Machine-learning estimates, not calculations

orthorhombic SrSn(001)/anti-K2NiF4-type Ca4P2O(001) junction by ML-predicted r²SCAN+rVV10 (remark: this method failed a lab check: work of separation) => ideal work of separation (W_sep) 0.78 J/m2
CaF2-type NiSi2(111)/trigonal SnSe2(0001) junction by ML-predicted r²SCAN+rVV10 (remark: this method failed a lab check: work of separation) => ideal work of separation (W_sep) 0.88 J/m2
Pnma Ir2Si(001) on Fm-3m ScS(100) by ML-predicted r²SCAN+rVV10 => ideal work of separation (W_sep) 2.36 J/m2
tetragonal NbP(101)/orthorhombic CaTi2O4(001) junction by ML-predicted r²SCAN+rVV10 => ideal work of separation (W_sep) 2.12 J/m2
tetragonal NbPd3(112)/CrSi2-type NbGe2(0001) junction by ML-predicted r²SCAN+rVV10 => ideal work of separation (W_sep) 3.84 J/m2
P-62m TaN(10-10) on F-43m ZnSe(110) by ML-predicted r²SCAN+rVV10 (remark: this method failed a lab check: work of separation) => ideal work of separation (W_sep) 1.65 J/m2
cubic Si(111)/tetragonal CaO2(001) junction by ML-predicted r²SCAN+rVV10 => ideal work of separation (W_sep) 4.7 J/m2
Im-3m Mo(111) on P63/mmc Hf(10-10) by ML-predicted r²SCAN+rVV10 => ideal work of separation (W_sep) 4.46 J/m2
wurtz-stannite Cu2MgSiSe4(010)/enargite-type Cu3PSe4(010) junction by ML-predicted r²SCAN+rVV10 => ideal work of separation (W_sep) 0.69 J/m2
tetragonal Zr2Ni(211)/orthorhombic CrB(010) junction by ML-predicted r²SCAN+rVV10 => ideal work of separation (W_sep) 5.14 J/m2
Pnma IrSi(101) on I4/mmm CaO2(001) by ML-predicted r²SCAN+rVV10 (remark: this method failed a lab check: work of separation) => ideal work of separation (W_sep) 3.81 J/m2
tetragonal Zr2Ni(110)/cubic PbSe(111) junction by ML-predicted r²SCAN+rVV10 (remark: this method failed a lab check: work of separation) => ideal work of separation (W_sep) 2.64 J/m2
Pt(001) on CeO2(111) (fluorite structure) by ML-predicted r²SCAN+rVV10 (remark: this method failed a lab check: a work of adhesion's change between two substrates) => separation work 1.54 J/m2
orthorhombic SrSn(001)/NaCl-type GdSb(100) junction by ML-predicted r²SCAN+rVV10 => ideal work of separation (W_sep) 1.06 J/m2
cubic antiperovskite Ca3PN(100)/cubic BaSe(100) junction by ML-predicted r²SCAN+rVV10 => ideal work of separation (W_sep) 0.77 J/m2
R-3 Mo3Te4(01-12) on R-3m GaGeTe(0001) by ML-predicted r²SCAN+rVV10 (remark: this method failed a lab check: work of separation) => ideal work of separation (W_sep) 0.19 J/m2
Ce(111) on WO2(111) (tugarinovite structure) by ML-predicted r²SCAN+rVV10 (remark: this method has passed no lab check, and failed one on pairs that react) => separation work 2.58 J/m2
orthorhombic CrB(111)/cubic VH2(111) junction by ML-predicted r²SCAN+rVV10 => ideal work of separation (W_sep) 3.41 J/m2
cubic MgS(100)/cubic ZrO2(111) junction by ML-predicted r²SCAN+rVV10 => ideal work of separation (W_sep) 0.56 J/m2
F-43m GaSb(111)B on P-3m1 CaCd2As2(0001) by ML-predicted r²SCAN+rVV10 => ideal work of separation (W_sep) 0.9 J/m2
tetragonal Cu2ZnGeSe4(101)/cubic NaCl(100) junction by ML-predicted r²SCAN+rVV10 => ideal work of separation (W_sep) 0.21 J/m2
cubic TaN(100)/B1 LiF(100) junction by ML-predicted r²SCAN+rVV10 (remark: this method failed a lab check: work of separation) => ideal work of separation (W_sep) 0.57 J/m2
orthorhombic WTe2(001)/face-centered cubic Rh(100) junction by ML-predicted r²SCAN+rVV10 => ideal work of separation (W_sep) 1.81 J/m2
face-centered cubic Ag(100)/monoclinic BeP2(110) junction by ML-predicted r²SCAN+rVV10 (remark: this method failed a lab check: work of separation) => ideal work of separation (W_sep) 1.11 J/m2
NaCl-type HoAs(100)/tetragonal Bi2OS2(001) junction by ML-predicted r²SCAN+rVV10 (remark: this method failed a lab check: work of separation) => ideal work of separation (W_sep) 1.03 J/m2
rhombohedral Ti5Al2C3(0001)/cubic LaPb3(111) junction by ML-predicted r²SCAN+rVV10 => ideal work of separation (W_sep) 2.7 J/m2
Cu(111) on TiSi2(111) (C49 structure) by ML-predicted r²SCAN+rVV10 (remark: this method has passed no lab check, and failed one on pairs that react) => separation work 2.9 J/m2
tetragonal MgF2(110)/cubic Rb2PtCl6(100) junction by ML-predicted r²SCAN+rVV10 => ideal work of separation (W_sep) 0.18 J/m2
P63/mmc AlTi4N3(0001) on C2/c BiO2(100) by ML-predicted r²SCAN+rVV10 (remark: this method failed a lab check: work of separation) => ideal work of separation (W_sep) 6.12 J/m2
hexagonal SrAg5(10-10)/TaN(10-10) (P-6m2) junction by ML-predicted r²SCAN+rVV10 => ideal work of separation (W_sep) 1.84 J/m2
hexagonal PdTe(0001)/monoclinic BiVO4(010) junction by ML-predicted r²SCAN+rVV10 (remark: this method failed a lab check: work of separation) => ideal work of separation (W_sep) 0.74 J/m2
monoclinic Nb2Se(100)/tetragonal Hf2Ge(112) junction by ML-predicted r²SCAN+rVV10 => ideal work of separation (W_sep) 2.45 J/m2